Surrogate-model predictions

1. BaS (100)/GaSe (0001) [P6_3/mmc]: ML-estimated r2SCAN+rVV10 interfacial work of separation 0.31 J m-2
2. Al (110)/PtSb (10-10): ML-estimated r2SCAN+rVV10 interfacial work of separation 1.74 J m-2
3. Cmcm YBO3(100) on F-43m ErNiSb(110): ML-estimated r2SCAN+rVV10 interfacial work of separation 1.74 J m-2
4. ZrW2 (111)/NiAl (111): ML-estimated r2SCAN+rVV10 interfacial work of separation 4.68 J m-2
5. Hf (10-10)/TaO2 (100): ML-estimated r2SCAN+rVV10 interfacial work of separation 3.64 J m-2
6. Ag (111)/Ta5Si3 (101): ML-estimated r2SCAN+rVV10 interfacial work of separation 2.59 J m-2
7. RbI (100)/AgCl (100): ML-estimated r2SCAN+rVV10 interfacial work of separation 0.37 J m-2
8. Fd-3m Bi2Sn2O7(110) on R-3m KPrO2(10-14): ML-estimated r2SCAN+rVV10 interfacial work of separation 1.07 J m-2
9. BaBiO3 (010)/LuNiSb (110): ML-estimated r2SCAN+rVV10 interfacial work of separation 2.83 J m-2
10. hexagonal La (0001)/NdB6 (111): ML-estimated r2SCAN+rVV10 interfacial work of separation 2.13 J m-2
11. hexagonal NbN (10-11)/Al (100): ML-estimated r2SCAN+rVV10 interfacial work of separation 3.25 J m-2
12. ZrSi (010)/NiSb (10-10): ML-estimated r2SCAN+rVV10 interfacial work of separation 1.32 J m-2
13. Cmcm CaAg(010) on Pnma BaCu2S2(101): ML-estimated r2SCAN+rVV10 (remark: this method failed a lab check: work of separation) interfacial work of separation 1.2 J m-2
14. RuO2 (110)/ThN (111): ML-estimated r2SCAN+rVV10 interfacial work of separation 5.76 J m-2
15. ThRh3 (111)/WC (10-10): ML-estimated r2SCAN+rVV10 interfacial work of separation 4.2 J m-2
16. Pnnm CuSe2(101) on P42/mnm IrO2(110): ML-estimated r2SCAN+rVV10 interfacial work of separation 1.63 J m-2
17. Cmcm ZrSi(010) on F-43m GaN(110): ML-estimated r2SCAN+rVV10 (remark: this method failed a lab check: work of separation) interfacial work of separation 1.82 J m-2
18. Cu (110)/TiAl3 (001): ML-estimated r2SCAN+rVV10 interfacial work of separation 3.28 J m-2
19. TiN (100)/Ir (110): ML-estimated r2SCAN+rVV10 interfacial work of separation 3.08 J m-2
20. NbB2 (10-11)/BeS (110): ML-estimated r2SCAN+rVV10 (remark: this method failed a lab check: work of separation) interfacial work of separation 0.77 J m-2
21. MnIr (110)/NbSe3 (10-1): ML-estimated r2SCAN+rVV10 interfacial work of separation 1.68 J m-2
22. film of Na (110) on MoO3 (100): ML-estimated r2SCAN+rVV10 (remark: this method failed a lab check: a work of adhesion's change between two substrates) interfacial work of separation 2.26 J m-2
23. film of Al (001) on PtCoO2 (11−20): ML-estimated r2SCAN+rVV10 (remark: this method has passed no lab check, and failed one on pairs that react) interfacial work of separation 3.32 J m-2
24. ScSi (001)/Sr4P2O (001): ML-estimated r2SCAN+rVV10 (remark: this method failed a lab check: work of separation) interfacial work of separation 1.16 J m-2